Machine-learning estimates, not calculations

When the B_Hf-Ti_Hf complex in polar orthorhombic HfO2 is calculated with ML-estimated HSE06, the Fermi-level-dependent binding energy at the host's own trapped hole's level is 0.29 eV.
We ran ML-estimated HSE06 on Cl on Si's site next to interstitial O in 4H-SiC (remark: shallow levels aren't counted) and found that its ε(+3/+1) above the valence band maximum is 0.14 eV.